These calculated values have been blurred a little, so none is exact.

According to approximate r2SCAN, the ε(+1/0) − E<sub>v</sub> for N on O's site next to Sn on Ga's site in β-Ga2O3 (C2/m) equals 0.4 eV.
Note on a Mg–P defect pair (Mg<sub>Si</sub>–P<sub>Si</sub>) in beta-trisilicon tetranitride (P6<sub>3</sub>/m, hexagonal): metastable E<sub>c</sub> − ε(-2/-3) with approximate HSE06 is 1.42 eV.
Modelling an Al–N defect pair (Al<sub>Zr</sub>–N<sub>O</sub>) in ordered Hf<sub>0.5</sub>Zr<sub>0.5</sub>O<sub>2</sub> (Pc, monoclinic, long-range-ordered alloy) with approximate r2SCAN, one finds that the binding energy (isolated defects minus complex) for (Al<sub>Zr</sub>–N<sub>O</sub>)<sup>+1</sup> from Al<sub>Zr</sub><sup>-1</sup> + N<sub>O</sub><sup>+2</sup> is about 1.00 eV.
Going by approximate r²SCAN+rVV10 with HSE06 band edges, the hole barrier from In<sub>2</sub>Se<sub>3</sub>-down into SnS for the 2D heterostructure SnS/In2Se3-down (remark: this method failed a lab check: barrier for holes) should be about 0.1 eV.
Approximate r2SCAN energy to move the dopant from the main interface site to the In site in the third atomic layer of InP for Al- or In-site Mg at the In<sub>0.5</sub>Al<sub>0.5</sub>As-on-InP(001) interface (1.43×10¹⁴ cm⁻²): 0.0 eV.
The approximate r2SCAN data give the binding energy (isolated defects minus complex) for (Hf<sub>Al</sub>–V<sub>O</sub>)<sup>-2</sup> from Hf<sub>Al</sub><sup>-1</sup> + V<sub>O</sub><sup>-1</sup> for Hf on Al's site next to a vacancy of O in alpha-Al2O3 (R-3c) as about 3.8 eV.
With the approximate HSE06 functional, the ΔE<sub>m</sub> for 3D migration for Li hopping between interstitial positions in GaSb (gallium(III) antimonide) (+1 charge state) works out to 0.45 eV.
With the approximate r2SCAN functional, the minimum segregation energy for As dissolved in Cu at 800 K works out to about -0.78 eV.
Approximate r2SCAN ε(+5/+1) − E<sub>v</sub> for C on O's site next to La on Hf's site in HfO2 (Pca21) (remark: the host may rearrange around C_O–La_Hf(+5); C_O–La_Hf(+5) may not be converged): 1.96 eV.
Within the approximate r²SCAN+rVV10 approximation, the ideal work of separation (W<sub>sep</sub>) for the trigonal BaMg<sub>2</sub>P<sub>2</sub> (0001)/zinc-blende AlSb (111)B interface takes the value 0.79 J m-2.
Checked the approximate r²SCAN (VASP, relaxed, force limit: 0.015, k points: 4) change in n-type Schottky barrier height for the S_Si defect at film site 1 of Si/a-Ti<sub>0.50</sub>Si<sub>0.50</sub> interface sample 1 (coordination environment: 4 Ti, 1 Si) and got about 0.03 eV.
Estimated ε(+1/0) − E<sub>v</sub> for Sr on Hf's site next to Sr on Hf's site in monoclinic HfO2 (P21/c) (remark: the host may rearrange around Sr_Hf–Sr_Hf(+1); a lower state of Sr_Hf–Sr_Hf(+1) may be missing; the host may rearrange around Sr_Hf–Sr_Hf(0)) (approximate r2SCAN): -0.14 eV.
The entry for the Si<sub>0.5</sub>Ge<sub>0.5</sub>/Si(111) heterojunction with Tl on an interfacial Ge or Si site (0.65×10¹⁴ cm⁻²) (remark: the alloy is an ordered stand-in) records the approximate r2SCAN interfacial segregation energy relative to bulk Si<sub>0.5</sub>Ge<sub>0.5</sub> as about 0.07 eV.
The interfacial segregation energy relative to bulk Al<sub>0.5</sub>Ga<sub>0.5</sub>As for phosphorus substituted for arsenic at the interface of Al<sub>0.5</sub>Ga<sub>0.5</sub>As grown on GaAs(001) (1.56×10¹⁴ cm⁻²), according to approximate r2SCAN, is 0.0 eV.
[approximate HSE06] The binding energy (isolated defects minus complex) for neutral pair from neutral constituents for a Ge–H defect pair (Ge<sub>C</sub>–H<sub>i</sub>) in C (carbon) (Fd-3m, cubic) (remark: Ge_C–H_i(0) is lower with its parts further apart) is -0.10 eV.
